Surrogate-model predictions

Crystal  Space group  System  Method  Remark  Result
alpha-quartz SiO2  -  Ga_Si-Zn_Si pair  ML-HSE06  shallow levels aren't counted  transition level above valence band (0/-1) 1.8 eV
α-Al2O3  R-3c  Cu atom at an interstitial site next to a Fe interstitial  ML-predicted HSE06  -  stabilization energy of the pair in Cu_i(+1) + Fe_i(+1) → Cu_i–Fe_i(+2) 0.02 eV
ferroelectric orthorhombic HfO2  -  Y substituting for Hf and one Ca atom in place of a host Hf atom side by side  estimated HSE06  shallow levels aren't counted  location of ε(+1/0) above the valence band edge 0.6 eV
4H-SiC  -  Ag on C's site next to Pd on Si's site  ML-estimated HSE06  shallow levels aren't counted  0/-1 thermodynamic level (from VBM) 1.39 eV